Estimates, from a fitted model

Each compound, then its ML-estimated formation enthalpy [eV/atom]
HfFe: -0.29
YGa₃: -0.59
Na₂SeS₃: -0.72
PrTiPdCo₂: -0.42
LiMn₂: 0.00
ErTaO₃.₉₇Te₀.₀₃: -3.55
FeIr₂: -0.07
TeRuO4: -1.13
Ag₂Sb: 0.01
RbBaF3: -3.64
Dy₈Ho₃: -0.07
F₆K₂Zn: -2.33
SrTi₂Zn₂O₇: -2.85
CaH₂MoO₅ [C2/c]: -2.07
Cs2K2DyAgCl8: -2.17
CuCl₂O₆: -0.22